Machine-learning estimates, not calculations

With surrogate r2SCAN+rVV10, we obtain for WB(112) grown on δ-NbN(100) a work of separation per unit area of 3.4 J m⁻². With surrogate r2SCAN+rVV10, we obtain for I-42d CuInSe2(110) on C2/c ZrMo2O8(001) a work of separation per unit area of 0.5 J m⁻². Calculations on Co2B(101) grown on cubic CdS(110) with surrogate r2SCAN+rVV10 (remark: this method failed a lab check: work of separation) yield a work of separation per unit area of 1.4 J m⁻². With surrogate r2SCAN+rVV10, we obtain for hexagonal NbN(10-10) grown on InF3(0001) (remark: this method failed a lab check: work of separation) a work of separation per unit area of 0.9 J m⁻². With surrogate r2SCAN+rVV10, we obtain for Pnnm CrB4(101) on I4/mcm Cr5B3(001) a work of separation per unit area of 5.9 J m⁻². Calculations on P63/mmc Ti2GaN(0001) on Fm-3m Pd(111) with surrogate r2SCAN+rVV10 yield a work of separation per unit area of 5.7 J m⁻². With surrogate r2SCAN+rVV10, we obtain for Cmcm Ta3N5(001) on R-3m Sr2NBr(0001) a work of separation per unit area of 0.4 J m⁻². With surrogate r2SCAN+rVV10, we obtain for GdSb(100) grown on IrGe4(10-11) a work of separation per unit area of 1.5 J m⁻². With surrogate r2SCAN+rVV10, we obtain for Pd3B(010) grown on CeO2(110) (remark: this method failed a lab check: work of separation) a work of separation per unit area of 1.4 J m⁻². Calculations on Na(110) on YAlO3(010) (orthorhombic perovskite structure) with surrogate r2SCAN+rVV10 (remark: this method failed a lab check: a work of adhesion's change between two substrates) yield an interface separation energy of 1.8 J m⁻². Calculations on hexagonal MoTe2(0001) grown on SrCaGe(001) with surrogate r2SCAN+rVV10 yield a work of separation per unit area of 0.6 J m⁻². Calculations on Zr2Se(100) grown on VNi3(101) with surrogate r2SCAN+rVV10 yield a work of separation per unit area of 3.3 J m⁻². With surrogate r2SCAN+rVV10, we obtain for CoSn2(110) grown on Ti2GaN(10-11) a work of separation per unit area of 2.2 J m⁻². Calculations on Pnma BeAl2O4(101) on R-3c LaAlO3(01-12) with surrogate r2SCAN+rVV10 yield a work of separation per unit area of 2.2 J m⁻². With surrogate r2SCAN+rVV10, we obtain for NiTe2(0001) grown on Zr(10-11) a work of separation per unit area of 2.6 J m⁻². Calculations on Hf(0001) grown on Cs2PtC2(10-10) with surrogate r2SCAN+rVV10 (remark: this method failed a lab check: work of separation) yield a work of separation per unit area of 0.6 J m⁻².